Surrogate-model predictions

According to ML-predicted r²SCAN, tin hopping between interstitial positions in C1 Si1 in No. 186 (4H, +4 charge state) has a migration barrier of 3.47 eV.
According to ML-predicted HSE06, V$_{Hf}$-mediated B$_{Hf}$ diffusion in Hf1 O2 in No. 14 (monoclinic, -5 charge state) has a migration barrier of 1.83 eV.